Approximate values from a learned model (not calculations):

Calculations on HfEr4Si2C6 [Pm] with ML-DFT (r2SCAN) yield a K_0 of 155 GPa.
With ML-DFT (r2SCAN), we obtain for K4Nb9S16 [P4/mmm, no. 123] a K_0 of 64 GPa.
With ML-DFT (r2SCAN), we obtain for Cu7PdSb8F48 [C2/m, no. 12] a K_0 of 33.8 GPa.
Calculations on atacamite-type Cd2(OH)3Cl with ML-DFT (r2SCAN) yield a K_0 of 42.6 GPa.
With ML-DFT (r2SCAN), we obtain for KBa3Ir2O9 [P63/mmc, no. 194] a K_0 of 79 GPa.
Calculations on YNi4Ge4Pd2 [P-6m2, no. 187] with ML-DFT (r2SCAN) yield a K_0 of 155 GPa.
With ML-r²SCAN+rVV10, we obtain for AgCaVO4 [P3m1, no. 156] a K_0 of 91 GPa.
With ML-DFT (r2SCAN), we obtain for Zr25Cu4Si10Pd14 [C2/m, no. 12] a K_0 of 148 GPa.
With ML-r²SCAN+U, we obtain for MnTi2NbO8 [P4mm, no. 99] a K_0 of 211 GPa.
With ML-DFT (r2SCAN), we obtain for CaB7Ge2 [C2, no. 5] a K_0 of 137 GPa.
Calculations on Sr2Zn3Ga2 [C2/m, no. 12] with ML-DFT (r2SCAN) yield a K_0 of 44.7 GPa.
With ML-DFT (r2SCAN), we obtain for Ta4Nb2Mn7 [R-3m, no. 166] a K_0 of 147 GPa.